Formula	Theory	Remark	n-type SBH [eV]
PdSn3 on c-BN(001)	ML-r2SCAN with HSE06 band edges	this method failed a lab check	3.29
Hf3Si2 on β-Ga2O3(100)	ML-r2SCAN with HSE06 band edges	this method failed a lab check	0.11